# Machine-learning estimates for possibly hypothetical materials

Within ML-HSE06, GaSiSb in P3, trigonal is found to have an estimated electronic band gap of 0.2 eV.
Si$_4$MnCo$_4$Ca$_6$S$_{20}$ in R$\bar{3}$m, rhombohedral was studied in ML-HSE06, where its estimated electronic band gap equals 1.9 eV.
Co$_{15}$B$_{16}$Sb in Cm, monoclinic was studied in ML-r2SCAN, where its bulk modulus B equals 266 GPa.
HgAlBr$_3$La in P1, triclinic was studied in ML-r2SCAN+rVV10, where its heat of formation equals -1.4 eV atom⁻¹.
InSe(0001) (P$\bar{6}$m2)/trigonal CaCd$_2$As$_2$(10$\bar{1}$1) was studied in ML-r2SCAN+rVV10 with HSE06 band edges, where its valence band offset (film relative to the substrate) equals -1.4 eV.
amorphous germanium-tellurium-sulfur (51 at.% Ge, 15 at.% Te and 34 at.% S) was studied in ML-r2SCAN+rVV10 (remark: a learned potential made the glass), where its mass density ρ$_m$ equals 4.3 g/cm³.
Within ML-HSE06+SOC, the MgSe$_{0.125}$S$_{0.875}$–Al$_{0.25}$In$_{0.75}$P heterointerface grown on GaAs(001) (remark: this method failed a lab check) is found to have a conduction band offset (second layer relative to the first layer) of -0.3 eV.
Within ML-r2SCAN, from the Fermi surface, Ni$_2$TbP$_2$ in I4/mmm, tetragonal is found to have a mean free-carrier plasma frequency ω$_{pl}$ of 4.3 eV.